A fitted model's guesses for real and hypothetical materials (not first-principles results):

formula, functional, remark, electron barrier [eV]
monolayer SnO on Sn(100), ML-r2SCAN+rVV10 with HSE06 band edges, this method failed a lab check, 1.79
Cu(111) contact to single-layer GeS, ML-r2SCAN+rVV10 with HSE06 band edges, this method failed a lab check, 0.99
Pt(111) contact to single-layer SnSe, ML-r2SCAN+rVV10 with HSE06 band edges, this method failed a lab check, 0.87
monolayer GaS on HfTe2, ML-r2SCAN+rVV10 with HSE06 band edges, this method failed a lab check, 1.27
Cr(110) contact to single-layer InSe, ML-r2SCAN+rVV10 with HSE06 band edges, this method failed a lab check, 0.93
Pt3Sn(111) contact to single-layer SnSe2, ML-r2SCAN+rVV10 with HSE06 band edges, this method failed a lab check, 0.01
Ti2CCl2 contact to single-layer Sb2Te3, ML-r2SCAN+rVV10 with HSE06 band edges, this method failed a lab check, 0.23
As(01-12) contact to single-layer phosphorene, ML-r2SCAN+rVV10 with HSE06 band edges, this method failed a lab check, 0.61